Estimated by a model fitted to DFT

Calculations on F-43m BAs(110) on R-3c LaAlO3(10-14) with ML-estimated r2SCAN+rVV10 yield a work of separation W_sep of 1.27 J/m². Calculations on the cubic LaS(100)/rhombohedral RbHoSe2(10-11) interface with ML-estimated r2SCAN+rVV10 (remark: this method failed a lab check: work of separation) yield a work of separation W_sep of 0.68 J/m². With ML-estimated r2SCAN+rVV10, we obtain for the fcc Ni(111)/tetragonal Cu2HgSiTe4(001) interface (remark: this method failed a lab check: work of separation) a work of separation W_sep of 1.74 J/m². With ML-estimated r2SCAN+rVV10, we obtain for the pyrite-type PdAs2(100)/B27-TiB(001) interface a work of separation W_sep of 3.6 J/m².